None of the values below was calculated or measured; each is a machine-learned estimate of what the named method would yield. Some random noise has been added.

With estimated r2SCAN, the best-site segregation energy for a single Li interstitial at the interface of MoSi2 (MoSi2 type) on Ge(110) (remark: an idealized interface) is about -1.07 eV.
The short answer is that the estimated r2SCAN interfacial segregation energy (energy at the preferred interface site, taking the semiconductor interior as zero) for Ta at an interstitial site where Cu meets Si(110) (remark: an idealized interface) is -1.6 eV.
Property: interfacial segregation energy (energy at the preferred interface site, taking the semiconductor interior as zero); system: the Nb interstitial at an interface site in the Ir/Si(001) stack (remark: an idealized interface); estimated r2SCAN value: -2.55 eV.
Note that the estimated r2SCAN segregation energy per atom (most stable interface position minus a position inside the semiconductor) for the C_i defect at the plane of contact between NbSi2 and SiGe(110) (remark: an idealized interface) is -1.1 eV.
For an interface between RuO2 and Si(110) containing S occupying one Si site (remark: an idealized interface), we find the estimated r2SCAN segregation energy to be about -2.78 eV.
The entry for the Cr_i defect at the interface of Ru on Si(111) (remark: an idealized interface) records the estimated r2SCAN interfacial segregation energy as -1.97 eV.
The estimated r2SCAN number for the interface segregation energy of the amorphous ScTaO4/Si(001) heterointerface hosting Zn at an interstitial site (remark: an idealized interface; a learned potential made the glass) is -1.2 eV.
In estimated r2SCAN, the bulk-to-interface segregation energy associated with substitutional In sitting between the CaGe film and the SiGe(001) surface (remark: an idealized interface) is -1.1 eV.
Question: For Zn occupying one Si site at the junction of amorphous Ga0.9Al0.1O1.5 and Si(001) (remark: an idealized interface; a learned potential made the glass), what is the segregation energy (final minus initial energy as the dopant leaves the semiconductor interior for the best interface site) in estimated r2SCAN? Answer: 0.26 eV.
At the estimated r2SCAN level, the energy of segregation (dopant at the optimal interface site minus dopant in the semiconductor) for a single O interstitial sitting between the LaPd3 film and the Si(001) surface (remark: an idealized interface) is about -0.9 eV.
